Estimates for ideal, clean interfaces

crystal & theory & remark & ideal work of separation (W_sep) [J/m²] \\
\hline
ZrN(100)/BiScO3(010) interface & estimated r²SCAN+rVV10 & this method failed a lab check: work of separation & 2.49 \\
Ag3Sn(100)/Ga3PO7(11-20) interface & estimated r²SCAN+rVV10 & this method failed a lab check: work of separation & 1.59 \\
cubic TaN(100)/CuRhO2(01-12) interface & estimated r²SCAN+rVV10 & this method failed a lab check: work of separation & 2.93 \\
TaSb2(10-1)/YIr2(100) interface & estimated r²SCAN+rVV10 & - & 2.33 \\
Zr(0001)/AgAlSe2(103) interface & estimated r²SCAN+rVV10 & this method failed a lab check: work of separation & 2.5 \\
TaB(010)/Ir2Si(001) interface & estimated r²SCAN+rVV10 & - & 5.59 \\
Nb3Pt(110)/Mn5Ge3(10-10) interface & estimated r²SCAN+rVV10 & - & 3.91 \\
NiSi(001)/TiSe2(0001) interface & estimated r²SCAN+rVV10 & - & 0.89 \\
R-3m CdCN2(01-12) on Fd-3m MgSc2S4(110) & estimated r²SCAN+rVV10 & - & 0.58 \\